Estimates from a network trained on simulations for materials that may not exist (not calculations):

Mo3Bi2O12 (space group No. 32), oxygen vacancy, in the growth that favours it most
functional: ML-r2SCAN with HSE06 band edges
remark: further charges may be stable
formation energy with Fermi level in mid gap: -0.05 eV